We used a machine-learned model to estimate what the named method would give for every value below; these are not calculations or measurements. Some random noise has been added.

The table lists the estimated r2SCAN interfacial work of separation (both surfaces relaxed, impurity retained by the one that binds it more strongly) for the Li(110)/TaN-ended ε-Fe2N-type Ta2N(-12-11) interface with 7.8 atoms/nm² of O (remark: not checked against measurements) as 2.1 J/m².
For reference, the estimated HSE06 full dissociation energy (cost of separating the cluster into a vacancy and individual dopants, all neutral) for a monovacancy with one N and three Te substituted in its first shell in Si (Fd-3m) is 10.9 eV.
For one Nb atom in an interstitial position directly beside the Ge vacancy in SiGe, we find the estimated HSE06 binding energy (drop in energy from two distant neutral defects to one neutral pair) to be about 2.56 eV.
Entry for an extra Zn atom between lattice sites and a single As atom replacing Mg side by side in MgO (Fm-3m): estimated HSE06 defect binding energy (pair and separate parts all uncharged, positive means bound) = 4.43 eV.
Estimated HSE06 binding energy (drop in energy from two distant neutral defects to one neutral pair) for the 1NN complex of an extra Li atom between lattice sites with the Li_i defect in zinc-blende InP: about 1.0 eV.
